# Estimates from a network trained on simulations for possibly hypothetical materials (not first-principles results)

crystal & symmetry & functional & ε$_{2}$^inter(1.25 eV) \\
\hline
Ba3Cu4Ga7 & C2/m & ML-r2SCAN meta-GGA & 33.2 \\
YMo2Sn4 & I4/mmm & ML-r2SCAN meta-GGA & 19.4 \\
Ni2 Si3 Y2 & Cmcm & ML-r2SCAN meta-GGA & 21.7 \\
Cu3Al2 & Fdd2 & ML-r2SCAN meta-GGA & 37.4 \\
Ag1 Al5 Y1 & P4/mmm & ML-r2SCAN meta-GGA & 24.2 \\
La1 Mg2 & R32 & ML-r2SCAN meta-GGA & 36.1 \\
Ag1 Ba3 Ru1 & C2/m & ML-r2SCAN meta-GGA & 18.9 \\
Ga4 Ir5 Mg1 & P4/mmm & ML-r2SCAN meta-GGA & 21.0 \\
Ga1 Mo1 Rh2 & P4/mmm & ML-r2SCAN meta-GGA & 39.4 \\
ordered YGa$_{3.5}$Al$_{0.5}$ & P$\bar{4}$m2 & ML-r2SCAN meta-GGA & 42.6 \\
C3 Co6 Li13 Si7 Sr3 & Fmm2 & ML-r2SCAN meta-GGA & 17.4 \\
Y3Ti3PdZn2 & P-62m & ML-r2SCAN meta-GGA & 30.2 \\